Estimated by a model fitted to DFT

## Au(100) on top of Ca₂Ta₂O₇(100)
ML-predicted r²SCAN+rVV10 results
remark: this method failed a lab check: work of separation
interface separation energy: 0.7 J/m^2

## P4/mmm FeNi(101) on F-43m AlSb(111)A
ML-predicted r²SCAN+rVV10 results
remark: this method failed a lab check: work of separation
interface separation energy: 2.1 J/m^2